{"formula": "C2/c BiVO₄(110)/I4/mmm BaO₂(110) heterojunction", "xc": "ML-r²SCAN+rVV10 with HSE06 band edges", "valence band step from BaO₂ to BiVO₄ [eV]": -0.85}
{"formula": "Ni3Al on α-Ga2O3(0001)", "xc": "ML-r²SCAN with HSE06 band edges", "remark": "this method failed a lab check", "Schottky barrier to the conduction band [eV]": 0.42}
{"formula": "single-layer GaTe in contact with Ti₂CCl₂", "xc": "ML-r²SCAN+rVV10 with HSE06 band edges", "remark": "this method failed a lab check", "Schottky barrier to the conduction band [eV]": 1.13}
{"formula": "P4/mmm FePt(001)/R-3c LaAlO₃(10-14) interface", "xc": "ML-r²SCAN+rVV10 with HSE06 band edges", "remark": "this method failed a lab check", "Schottky barrier to the conduction band [eV]": 1.27}
{"formula": "R-3c LaAlO₃(01-12)/I-42d CuAlSe₂(110) heterojunction", "xc": "ML-r²SCAN+rVV10 with HSE06 band edges", "valence band step from CuAlSe₂ to LaAlO₃ [eV]": -2.07}
{"formula": "Mg₉HfLa₂SrN₁₀", "sg": "Cmcm", "xc": "ML-r2SCAN", "effective mass of holes [m_0]": 1.68}
{"formula": "Sn₄Ag₄Er₃", "sg": "Immm", "xc": "ML-r2SCAN", "plasma frequency ωp [eV]": 3.03}
{"formula": "Pd₂Ca₂As", "sg": "C2/c", "case": "(11-3) surface", "xc": "ML-r2SCAN", "vacuum work function [eV]": 3.46}
{"formula": "AgMg₃B₄", "sg": "P-6m2", "xc": "ML-LAK", "formation energy per atom [eV atom⁻¹]": -0.10}
{"formula": "bilayer InGeTe3", "xc": "ML-r²SCAN+rVV10", "remark": "this method failed a lab check", "ideal work of separation [J/m^2]": 0.264}
{"formula": "CoV₃SbTe₄", "sg": "Immm", "xc": "ML-r²SCAN+rVV10, from the Fermi surface", "direction-averaged plasma frequency [eV]": 1.48}
{"formula": "Mg₅SeTe₄", "sg": "I4/mmm", "case": "point defect Fe_Mg", "xc": "ML-r²SCAN with HSE06 band edges", "remark": "further charges may be stable", "ε(-/0) − Ev [eV]": 1.60}
{"formula": "Li4SnGeSe6", "sg": "I-4", "xc": "ML-r2SCAN", "effective mass of holes [m_0]": 1.22}
{"formula": "amorphous Al72Ni28 oxide", "xc": "ML-r²SCAN+rVV10", "remark": "a learned potential made the glass", "ΔE_form [eV atom⁻¹]": -2.89}
{"formula": "a-Ge₁₉S₄₈Se₂₂Te₁₁", "xc": "ML-r²SCAN+rVV10", "remark": "a learned potential made the glass", "density [g/cc]": 3.41}
{"formula": "R-3m Sb(0001)/I-4 Cu₂ZnGeTe₄(001) interface", "xc": "ML-r²SCAN+rVV10 with HSE06 band edges", "remark": "this method failed a lab check", "Schottky barrier to the conduction band [eV]": 0.04}